compound & symmetry & system & method & remark & result \\
\hline
CuAu(101) on BaF2(110) (fluorite structure) & - & - & ML-r²SCAN+rVV10 with HSE06 band edges & - & electron barrier height 4.20 eV \\
MgNb₂V₂O₈ & No. 5 & - & ML-r²SCAN+U & - & electron band mass 6.4 m₀ \\
V₂Al₃ & No. 83 & - & ML-r²SCAN & - & K0 122 GPa \\
a-SiO₂/(Li,Ta)Ox/a-HfO₂ (Li:Ta = 75:25 in the interlayer) & - & - & ML-r²SCAN & a learned potential made the glass; this method failed a lab check; the HfO2 is largely crystalline & change in threshold voltage -0.818 V \\
Ti3SiNi & C2/c & (100) surface & an ML model of the study of adsorption in HSE06 (starting from r²SCAN's structures) & - & H adsorption energy (HSE06) -1.13 eV \\
a-Zn₀.₆B₀.₄O₁.₂/GaN & - & - & ML-r²SCAN with hybrid band edges & a learned potential made the glass; this method failed a lab check & conduction-edge offset (Zn₀.₆B₀.₄O₁.₂ relative to GaN) 1.27 eV \\
(001)-oriented In₂HfS₅ surface & No. 12 & - & ML-r²SCAN & - & VBM depth below vacuum 6.71 eV \\
Zn₃(PO₄)₂ & No. 15 & phosphorus on the zinc site & ML-HSE & further charges may be stable & (0/1−) thermodynamic transition level above the valence band edge 4.79 eV \\
glassy Sr–Ta–Si–O–N (17.3 at.% Sr, 13 at.% Ta, 9 at.% Si, 46.8 at.% O and 14 at.% N) & - & - & ML-r²SCAN & a learned potential made the glass & E_form -2.67 eV per atom \\
Li₂Ca₆HfNbSb₄ & No. 5 & - & ML-r²SCAN, quasi-harmonic to first order & - & r²SCAN orientation-averaged coefficient of linear thermal expansion at 300 K 15.5 ×10⁻⁶ K⁻¹ \\
Hg₀.₄₃₇₅Cd₀.₅₆₂₅S/Al₀.₁₈₇₅Ga₀.₈₁₂₅As₀.₀₆₂₅Sb₀.₉₃₇₅ heterojunction, strained to InP (001) & - & - & ML-HSE06 with spin–orbit coupling & this method failed a lab check & band offset CBM(Al₀.₁₈₇₅Ga₀.₈₁₂₅As₀.₀₆₂₅Sb₀.₉₃₇₅) − CBM(Hg₀.₄₃₇₅Cd₀.₅₆₂₅S) 1.20 eV \\
LuScTi2O7 & I-4 & (001) surface & ML-r²SCAN & - & surface formation energy 1.27 J/m2 \\